Estimates, from a fitted model

ML-estimated elastic constant C44 [gigapascals]
CeMn6Al6: 78
InAsS4: 19.4
Ca3.9Cd0.1Mn3B3CO15: 42.5
Mn2.1Sn1.9: 43.8
SiP3 (space group R-3m): 39.0
ZnCrCo: 100
V0.01La0.99: 13.7
Nb2Al2: 89
NbCoPd: 101
Zn0.14Cu0.86CrFeO4: 78
Pr2Hf1.66Ce0.34O7: 82
Cu0.99Au0.01: 76
SrICl (space group P4/nmm): 13.6
MoWFe: 103
Ba12ZnIr3O19: 39.3
P2PbS6: 15.6
Dy2Ti2Se7: 26.3
F2: 1.66
MoF8: 6.0
AlMnGa2: 55
FeCuSc: 49.4
Na2V3O8: 28.8
NI3 (space group R-3): 5.9
Er2Ti2Fe2WO13: 69
Ti0.8Zr0.2B1.97: 257
Ti0.98Zr0.02O2: 99
Br3Zn: 5.2
EuTi0.88Nb0.12O3: 103
CoF21Fe2Ga4: 42.4
VSi13: 65
Rb0.9K0.1F: 9.4
HfO (hafnium monoxide): 139